Machine-learning estimates, not calculations

Pm-3m PrMg(100) on P63mc PbI2(0001) [4H polytype] / ML-predicted r2SCAN+rVV10 (remark: this method failed a lab check: work of separation) / work of separation (WoS): 1.13 J/m^2
Ta4N5(100) grown on TiSb2(101) / ML-predicted r2SCAN+rVV10 / work of separation (WoS): 1.98 J/m^2
P-3m1 La2O2S(0001) on R-3m NaLuS2(0001) / ML-predicted r2SCAN+rVV10 / work of separation (WoS): 0.52 J/m^2
Fm-3m Cu(111) on Ibam SiSe2(010) / ML-predicted r2SCAN+rVV10 (remark: this method failed a lab check: work of separation) / work of separation (WoS): 0.48 J/m^2
Ba4As2O(001) grown on Sr2ZnN2(001) / ML-predicted r2SCAN+rVV10 / work of separation (WoS): 0.66 J/m^2
HoNiSb(110) grown on GdGaO3(001) / ML-predicted r2SCAN+rVV10 / work of separation (WoS): 1.6 J/m^2
Pnma SrCO3(001) on Pnna BiNbO4(010) / ML-predicted r2SCAN+rVV10 / work of separation (WoS): 1.33 J/m^2
LuMg(100) grown on Sr3Sn2O7(100) / ML-predicted r2SCAN+rVV10 (remark: this method failed a lab check: work of separation) / work of separation (WoS): 1.71 J/m^2